rhombohedral Ti3SbB3O13 [R3]
functional: ML-r²SCAN
static dielectric constant: 16

LaPt2O4 [I41/a]
functional: ML-r²SCAN
bulk resistivity at room temperature: 41 μΩ-cm